Estimates for ideal, clean interfaces

[ML-estimated r2SCAN+rVV10] film of TbTe(100) on HoRh(110): work of separation = 1.46 J/m²
[ML-estimated r2SCAN+rVV10] film of NbB(111) on Bi(0001): work of separation = 1.37 J/m²
[ML-estimated r2SCAN+rVV10] film of MgAu(110) on cubic TaN(100): work of separation = 1.69 J/m²
[ML-estimated r2SCAN+rVV10] film of ZrTe3(001) on LaPb3(110): work of separation = 0.91 J/m²
[ML-estimated r2SCAN+rVV10] film of Li2CN2(101) on CaZrO3(100): work of separation = 0.81 J/m²
[ML-estimated r2SCAN+rVV10] film of TiB2(10-12) on Cu2ZnSiS4(010) (remark: this method failed a lab check: work of separation): work of separation = 2.09 J/m²
[ML-estimated r2SCAN+rVV10] film of PtCoO2(0001) on GaSe(0001) (P63/mmc) (remark: this method failed a lab check: work of separation): work of separation = 2.07 J/m²
[ML-estimated r2SCAN+rVV10] film of ZrMo2(110) on Ir(100): work of separation = 5.87 J/m²
[ML-estimated r2SCAN+rVV10] film of Nb3Te4(10-10) on TiGa3(001): work of separation = 1.64 J/m²
[ML-estimated r2SCAN+rVV10] film of Tb2O2Te(103) on ZnSe(110): work of separation = 0.63 J/m²
[ML-estimated r2SCAN+rVV10] film of ThSe(100) on Pt(100): work of separation = 3.97 J/m²
[ML-estimated r2SCAN+rVV10] film of SrAg5(0001) on LaRh(001): work of separation = 1.86 J/m²
[ML-estimated r2SCAN+rVV10] film of CoGe2(110) on TlAsS2(001) (remark: this method failed a lab check: work of separation): work of separation = 1.36 J/m²
[ML-estimated r2SCAN+rVV10] film of V2AlC(0001) on Ba3As2O8(0001) (remark: this method failed a lab check: work of separation): work of separation = 1.25 J/m²
[ML-estimated r2SCAN+rVV10] Cmcm BaPd(010) on Imma Ca3GeO(121) (remark: this method failed a lab check: work of separation): work of separation = 0.67 J/m²
[ML-estimated r2SCAN+rVV10] film of GeSb2Te4(0001) on KLaO2(10-14): work of separation = 0.37 J/m²
[ML-estimated r2SCAN+rVV10] film of LaSe(100) on PdAs2(100): work of separation = 2.14 J/m²
[ML-estimated r2SCAN+rVV10] P4mm PbTiO3(210) on P4/nmm SnO(001): work of separation = 0.56 J/m²
[ML-estimated r2SCAN+rVV10] film of Ni3Sn4(100) on NbRh3(100): work of separation = 3.88 J/m²
[ML-estimated r2SCAN+rVV10] film of ZrTe(11-20) on PtIn2(111): work of separation = 1.25 J/m²
[ML-estimated r2SCAN+rVV10] film of NbGa3(112) on Mg(0001): work of separation = 2.01 J/m²
[ML-estimated r2SCAN+rVV10] film of V5Si3(110) on Ti2AlC(0001): work of separation = 4.25 J/m²
[ML-estimated r2SCAN+rVV10] film of ZrMo2(110) on LaGa2(0001): work of separation = 3.68 J/m²
[ML-estimated r2SCAN+rVV10] Pm-3m HfIr3(110) on Pnma CaSnO3(001) (remark: this method failed a lab check: work of separation): work of separation = 2.86 J/m²